A fitted model's guesses (not first-principles results).

crystal	symmetry	method	remark	result
Ti<sub>7</sub>NbP<sub>3</sub>O<sub>7</sub>	P2<sub>1</sub>/m	ML-r²SCAN	-	shear modulus of elasticity 75 GPa
amorphous Co70Ta21La9	-	ML-r²SCAN	a learned potential made the glass; the modulus is about 15% above a fully relaxed glass's	E-modulus 115 GPa